According to ML-r2SCAN on a learned potential's paths, iron vacancy hopping in Bi$_2$Fe$_4$Th (P4$_2$/mnm) (path: the easiest) has a migration energy ΔE$_m$ of 0.88 eV. According to ML-r2SCAN on a learned potential's paths, Mg migration by the interstitial mechanism in MgBeB6 (Imma) (path: the easiest) has a migration energy ΔE$_m$ of 0.53 eV.